Estimates for ideal, clean interfaces

compound; method; remark; result
Cd(0001) on rock salt-structured KBr(110); estimated r2SCAN+rVV10; this method failed a lab check: a work of adhesion's change between two substrates; work of separation (WoS) 0.32 J m⁻²
Ir(111) on orthorhombic perovskite-structured CaTiO₃(100); estimated r2SCAN+rVV10; this method failed a lab check: a work of adhesion's change between two substrates; work of separation (WoS) 1.06 J m⁻²
Cs₂SnCl₆(110)/RbI(110); estimated r2SCAN+rVV10; -; work of interfacial separation 0.27 J m⁻²
LuRh₂(111)/WN(101̄0); estimated r2SCAN+rVV10; -; work of interfacial separation 2.77 J m⁻²
rhombohedral Ga₂O₃(101̄1)/TeO₃(101̄1); estimated r2SCAN+rVV10; -; work of interfacial separation 2.76 J m⁻²
Cu(111) on B-type pentoxide-structured Ta₂O₅(111); estimated r2SCAN+rVV10; this method failed a lab check: a work of adhesion's change between two substrates; work of separation (WoS) 0.93 J m⁻²
Rh(001) on MnP-structured NiGe(011); estimated r2SCAN+rVV10; this method has passed no lab check, and failed one on pairs that react; work of separation (WoS) 3.73 J m⁻²
Cd(0001) on orthorhombic perovskite-structured YAlO₃(010); estimated r2SCAN+rVV10; this method failed a lab check: a work of adhesion's change between two substrates; work of separation (WoS) 1.21 J m⁻²
Pm-3m YB6(110) on Pa-3 PdAs2(100); estimated r2SCAN+rVV10; -; work of interfacial separation 1.9 J m⁻²
ThIr₅(101̄0)/NiB(010); estimated r2SCAN+rVV10; -; work of interfacial separation 3.37 J m⁻²
I41/a SrZnF4(001) on Pm-3m Mg3NF3(100); estimated r2SCAN+rVV10; -; work of interfacial separation 0.89 J m⁻²
P63/mmc Co(0001) on P63/mmc LaSeF(10-12); estimated r2SCAN+rVV10; this method failed a lab check: work of separation; work of interfacial separation 1.77 J m⁻²
Li(110) on Al-ended V2AlC(0001) (211 MAX structure); estimated r2SCAN+rVV10; this method has passed no lab check, and failed one on pairs that react; work of separation (WoS) 1.82 J m⁻²
InP(110)/SnSe(010) (Cmcm); estimated r2SCAN+rVV10; -; work of interfacial separation 0.42 J m⁻²
TiB(001)/hexagonal NbN(101̄2); estimated r2SCAN+rVV10; -; work of interfacial separation 6.2 J m⁻²
Rh(001) on fluorite-structured PbF₂(111); estimated r2SCAN+rVV10; this method failed a lab check: a work of adhesion's change between two substrates; work of separation (WoS) 0.98 J m⁻²